* monoclinic nickel ruthenium antimonide NiRu3Sb8 (P2/m): ML-r²SCAN shear modulus 69 GPa
* SrCrS3 (Pnma): ML-r²SCAN shear modulus 24.5 GPa
* orthorhombic CdV2Tl2Np2O12 (Cmc21): ML-r2SCAN+rVV10 shear modulus 23.0 GPa
* tetragonal calcium platinum germanide CaPt3Ge (P4mm): ML-r²SCAN shear modulus 53 GPa
* orthorhombic AlZr5Si2N (Cmcm): ML-r²SCAN shear modulus 94 GPa
* cubic V3Al4 intermetallic (Ia-3d): ML-r²SCAN shear modulus 81 GPa
* orthorhombic potassium silver cobalt selenide KAgCoSe3 (Cmcm): ML-r²SCAN shear modulus 10.6 GPa
* Ho5BeNb2S7 (P3m1): ML-r2SCAN+rVV10 shear modulus 62 GPa
* orthorhombic SiNi6Ge2S12 (Pnma): ML-r2SCAN+rVV10 shear modulus 39.5 GPa
* monoclinic EuY6Mn36Bi23 intermetallic (Pm): ML-r²SCAN shear modulus 25.6 GPa
* orthorhombic Mn5Li3PoO11 (Pbca): ML-r2SCAN+U shear modulus 56 GPa
* ScHf3O6 (Cmm2): ML-r²SCAN shear modulus 116 GPa
* orthorhombic cesium rubidium vanadium telluride CsRb2VTe4 (Cmc21): ML-r2SCAN+rVV10 shear modulus 5.4 GPa
* tetragonal Sn2SmO3Cl (P4/nmm): ML-r2SCAN+rVV10 shear modulus 31.4 GPa
* hexagonal Mg2B3C3 (P63/mcm): ML-r²SCAN shear modulus 119 GPa
* monoclinic Si3BP2O6 (C2): ML-r²SCAN shear modulus 29.1 GPa
* LaMnNiC2 (I-4m2): ML-r²SCAN shear modulus 69 GPa
* triclinic strontium yttrium osmium oxide Sr7Y5Os4O24 (P1): ML-r²SCAN shear modulus 68 GPa
* rhombohedral radium titanium tantalum oxide Ra2TiTaO6 (R-3m): ML-r²SCAN shear modulus 72 GPa
* orthorhombic LaCo4Ru intermetallic (Cmmm): ML-r²SCAN shear modulus 43.5 GPa
* hexagonal Ti6Cu2TeWS10 (P6/mmm): ML-r²SCAN shear modulus 48.6 GPa
* orthorhombic Cs2Ba5Cu3 intermetallic (Cmc21): ML-r2SCAN+rVV10 shear modulus 4.51 GPa
* tetragonal PdMgSi2Ge (I4mm): ML-r²SCAN shear modulus 23.6 GPa
* orthorhombic LiK3GeO4 (Pbca): ML-r²SCAN shear modulus 21.9 GPa